# Properties predicted by machine learning for real and hypothetical materials (not first-principles results)

ML-r2SCAN run on MgZn3Cu12 [Amm2], (010) surface finished: r²SCAN ΔE_ads(F) = -1.37 eV
ML-r2SCAN+U+rVV10 run on PbCuCl6 [C2/c] finished: effective mass of electrons = 13.1 m_e